Formula; Space group; System; Theory; Remark; Result
YWN3; C2/c; Tc on W's site, in the growth that favours it most; ML-r2SCAN with HSE06 band edges; further charges may be stable; formation energy with the Fermi level at midgap 1.7 eV
orthorhombic Mo5 Si2; Pmmm; -; ML-r²SCAN; -; estimated bandgap 0.0 eV
KLiCdS2; P3m1; -; ML-r²SCAN; -; formation energy -1.2 eV per atom
orthorhombic Ge1 Hf1 Ru1 (210) surface; Pnma; -; ML-RPBE; -; O adsorption energy (RPBE) -1.1 eV
amorphous Ti38Si4P11Se47 (at.%); -; -; ML-r2SCAN+rVV10; a learned potential made the glass; elastic modulus (E) 59 GPa
NbS2/1L PtS2 contact; -; -; ML-r2SCAN+rVV10; -; unrelaxed interfacial cleavage energy 0.3 J/m2
Sr4CaO5; I4/m; F on O's site; ML-HSE06; further charges may be stable; transition level ε(0/+1) measured from the VBM 4.9 eV
tetragonal Ag1 Al1 Hg2 Te4; I-42m; Ti substitutional on Al (TiAl), in the growth regime where the defect forms most readily; ML-r2SCAN+rVV10 with HSE06 band edges; further charges may be stable; formation energy with the Fermi level at midgap 0.8 eV
SiTe2; I41/acd; -; ML-HSE06; -; ε_inf 6.8
amorphous P0.9Ti0.1O2.45 on 4H-SiC; -; -; ML-r2SCAN with hybrid band edges; "a learned potential made the glass; this method failed a lab check"; electron tunneling barrier 3.2 eV
bilayer SO2; -; -; ML-r2SCAN+rVV10; this method failed a lab check; work of adhesion 0.19 J/m2
interface of In0.375Ga0.625Sb with InAs on a (001) In0.25Al0.75Sb substrate; -; -; ML-HSE06 with spin–orbit coupling; this method failed a lab check; CBM of the second layer relative to the first layer -0.7 eV
rhombohedral C1 N2 Nb2; R-3m; -; ML-r2SCAN+rVV10; without LO-TO splitting; ω_max(Γ) 873 cm⁻¹
orthorhombic Al2 K1 N1 O2; Amm2; for T = 300 K; ML-r²SCAN; -; lattice contribution to thermal conductivity in the isotopically pure limit 7 W/m-K
Re(0001) on ThO2(111); -; -; ML-r2SCAN+rVV10 with HSE06 band edges; -; Schottky barrier to the conduction band 2.3 eV
rhombohedral Co5 Fe1 Ga2; R-3m; -; ML-r2SCAN, from the Fermi surface; -; average Drude plasma frequency 5.8 eV
monoclinic ordered Mg0.75Cd0.25B4; Pm; -; ML-HSE06; -; estimated bandgap 0.4 eV
orthorhombic Pd4 Pt3 Rh1 (001) surface; Pmm2; -; ML-r²SCAN; -; work function Φ 5.0 eV
olivine-type Mg2SiSe4; -; Si-on-Mg antisite (SiMg); ML-DD-RSH-CAM; further charges may be stable; transition level ε(0/+1) measured from the VBM 1.6 eV
monoclinic F6 In1 Li3 (011) surface; P21/c; -; ML-r²SCAN; -; ionization potential (IP) 8.6 eV
Ba5Se4S; Immm; K on Ba's site; ML-r2SCAN+rVV10 with HSE06 band edges; further charges may be stable; transition level ε(−1/0) measured from the VBM 0.3 eV
triclinic Ag3 Ga1 Zn12; P1; -; ML-r²SCAN; -; K0 91 GPa
orthorhombic ordered ZnTe0.5S0.5; Pca21; Te_S + S_Te antisite pair, charge: 0; ML-r²SCAN; -; defect formation energy E_form of a closely spaced antisite pair 0.0 eV
Fm-3m HoN(100) on Fm-3m KCl(100); -; -; ML-r2SCAN+rVV10 with HSE06 band edges; 4f levels left out; VBM of the film relative to the substrate 4.2 eV